Surrogate-model predictions

| crystal | functional | remark | work of separation [J/m2] |
|---|---|---|---|
| TaSi₂(0001) (P6₄22) deposited on LaOF(101) (P4/nmm) | surrogate r²SCAN+rVV10 | this method failed a lab check: work of separation | 1.55 |
| In(101) (I4/mmm) deposited on Ra(110) (Im-3m) | surrogate r²SCAN+rVV10 | - | 1.25 |